These calculated values have been blurred a little, so none is exact.

For vacancy-assisted diffusion of substitutional magnesium on ruthenium sites in hcp ruthenium (#194), the activation energy for diffusion (Ea) at the approximate r²SCAN level of theory is about 5.34 eV.
The approximate HSE result for the E_bind ((K_{Sn}-H_{i})^0 formed from K_{Sn}^1- + H_{i}^1+, positive if bound) of K on Sn's site next to interstitial H in alpha-SnO (P4/nmm) is about 0.3 eV.
The approximate r2SCAN+rVV10 value of the Wad (unrelaxed) for monolayer HfS2 on Cd(10-10) is 0.47 J m-2.
Checked the approximate HSE highest solute-jump saddle-point energy Esp for S migration by the vacancy mechanism in ZnO (P63mc, wurtzite, on O's site, paired with a vacancy of O, charge 0) (remark: In r2SCAN, at the highest saddle, a mostly filled level lies 0.18 eV above the host's conduction edge, so with that method's gap the defect may not hold this charge there) and got 2.63 eV.
The approximate r²SCAN data give the (0/2−) CTL above the VBM for the Mg_{Ga}–V_{Ga} complex in zinc-blende gallium arsenide (remark: Mg_Ga–v_Ga(0) can rearrange into a lower defect; the host may rearrange around Mg_Ga–v_Ga(0); Mg_Ga–v_Ga can rearrange into a lower defect) as 0.94 eV.
The E(dopant in In0.5Al0.5As) − E(dopant in In0.5Ga0.5As) for Cl_i at the In0.5Al0.5As/In0.5Ga0.5As(001) heterointerface (1.44×10¹⁴ per cm²), according to approximate HSE, is about -0.20 eV.
Property: segregation energy from bulk GaN; system: substitutional Bi on the N site at the In0.25Ga0.75N/GaN(0001) interface (0.95×10¹⁴ per cm²); approximate r²SCAN value: -0.97 eV.
In approximate HSE, the metastable (4+/3+) CTL below the CBM associated with C on O's site next to W on Hf's site in monoclinic HfO2 (P21/c) (remark: the host may rearrange around C_O–W_Hf(+4); C_O–W_Hf can rearrange into a lower defect) is about 3.5 eV.
Modelling sample 20 of the contact of amorphous Ti0.50Si0.50 on silicon with Si replaced by Sb at plane 1, site 1 (4 Si neighbours) with approximate r2SCAN (VASP, unrelaxed, spin orbit: False), one finds that the shift in the Schottky barrier for electrons is -0.4 eV.
Question: For F-43m AlSb(110) on F-43m BP(110), what is the work per unit area to separate the interface into two free surfaces in approximate r2SCAN+rVV10? Answer: about 1.38 J m-2.
For O as an interstitial at the interface of Si0.5Ge0.5 on Si(111) (1.95×10¹⁴ per cm²) (remark: the alloy is an ordered stand-in), the approximate HSE change in ΔEv and ΔEc (Si0.5Ge0.5 − Si) is 0.0 eV.
The shift in the Schottky barrier for electrons obtained with approximate HSE06 + spin-orbit coupling for Se for Si in the film (site 4, with 6 Ti and 1 Si as neighbours) at a contact of amorphous Ti0.50Si0.50 on Si, sample 6 is 0.02 eV.
As for the chlorine-substituted Σ5(210) grain boundary in iridium (roomy site), the mean segregation energy ΔE_seg per point defect with approximate r2SCAN (VASP, on a learned potential's structure, cutoff ev: 450, mesh ang: 32) comes out at -2.48 eV.
The E_bind (neutral defects, positive if bound) obtained with approximate HSE for the Si_{Ga}–F_{i} complex in InGaZnO4 (IGZO) (#10, an ordered alloy) (remark: Si_Ga–F_i(0) can rearrange into a lower defect; Si_Ga–F_i can rearrange into a lower defect; F_i can rearrange into a lower defect) is 2.7 eV.
As for Al solute in hcp Co at 800 K, the GB segregation free energy with approximate r²SCAN comes out at about 0.06 eV.
[approximate r²SCAN] The W_sep (unrelaxed) for a largely disordered SrZr/a-HfO2 gate stack, with 7 interfacial O atoms per nm² (remark: a learned potential made the glass) is 3.3 J m-2.
